Estimates from a network trained on simulations for possibly hypothetical materials:

When Tm2Co3Sn (P63/mmc) is calculated with ML-r²SCAN, the bulk modulus B is 106 GPa. When orthorhombic AlSi2Ti2S8 (Imm2, orthorhombic) is calculated with ML-r²SCAN, the bulk modulus B is 42 GPa. We ran ML-r²SCAN on Sc2Ni9Mn (P4/mmm) and found that its bulk modulus B is 168 GPa. We ran ML-r²SCAN on Co2AuGe4 (R-3m) and found that its bulk modulus B is 132 GPa. When hexagonal Pm-Al compound Pm2Al (P63/mmc, hexagonal) is calculated with ML-r²SCAN, the bulk modulus B is 52 GPa. We ran ML-r²SCAN on tetragonal Ba3SrSn8Rh6Au2 (P-4m2, tetragonal) and found that its bulk modulus B is 79 GPa. When La5SbAs4 (I4/m) is calculated with ML-r²SCAN, the bulk modulus B is 67 GPa. When monoclinic Zr2ZnAs (zirconium zinc arsenide) (P21/m, monoclinic) is calculated with ML-r²SCAN, the bulk modulus B is 128 GPa.